Compound; Symmetry; Functional; Remark; Result
Rb6MnSe4; P1; ML-r2SCAN+rVV10; without LO-TO splitting; ω_max(Γ) 188 1/cm
Hg0.6875Zn0.1875Cd0.125S0.1875Te0.8125/Hg0.6875Mg0.3125Te on CdTe(001); -; ML-HSE06 + SOC; this method failed a lab check; valence band offset of Hg0.6875Zn0.1875Cd0.125S0.1875Te0.8125 with respect to Hg0.6875Mg0.3125Te 0.2 eV
La2(CN2)3; Imma; ML-r2SCAN+rVV10; -; m_h* 1.7 m_0
glassy aluminum-nitrogen-hydrogen (41 at.% Al, 26 at.% N and 33 at.% H, ρ = 2.759 g/cm³); -; ML-r2SCAN+rVV10; a learned potential made the glass; modulus of elasticity 286 GPa